- Sb2W3Cu2 in C2/m: ML-DFT-r2SCAN imaginary part of the dielectric constant at a wavelength of 633 nm 23
- ScPt5Ta7 in Imm2: ML-DFT-r2SCAN imaginary part of the dielectric constant at a wavelength of 633 nm 26
- Hf6PdBi2 in P-62m: ML-DFT-r2SCAN imaginary part of the dielectric constant at a wavelength of 633 nm 22
- MgIr2Zn2Ga2 in P3m1: ML-DFT-r2SCAN imaginary part of the dielectric constant at a wavelength of 633 nm 16
- TiRh2Au in P4/mmm: ML-DFT-r2SCAN imaginary part of the dielectric constant at a wavelength of 633 nm 49
- CdSn2As in P-3m1: ML-r2SCAN+rVV10 imaginary part of the dielectric constant at a wavelength of 633 nm 26
- YPd2Cu2B in Pmna: ML-DFT-r2SCAN imaginary part of the dielectric constant at a wavelength of 633 nm 15
- ScTiMgPt in F-43m: ML-DFT-r2SCAN imaginary part of the dielectric constant at a wavelength of 633 nm 15
- In7SnBi2 in P-1: ML-r2SCAN+rVV10 imaginary part of the dielectric constant at a wavelength of 633 nm 25
- Ga2As2PdRh in P-4m2: ML-DFT-r2SCAN imaginary part of the dielectric constant at a wavelength of 633 nm 15
- YLa5Ir2 in Immm: ML-DFT-r2SCAN imaginary part of the dielectric constant at a wavelength of 633 nm 15
- Zr3Ru2Al in P4/mmm: ML-DFT-r2SCAN imaginary part of the dielectric constant at a wavelength of 633 nm 30